Estimates, from a fitted model

Among its properties, Cd1.15In1.7Sn0.12Ge0.03O4 has an ML-estimated electron effective mass of 0.192 free electron masses.
Among its properties, SeI has an ML-estimated electron effective mass of 0.321 free electron masses.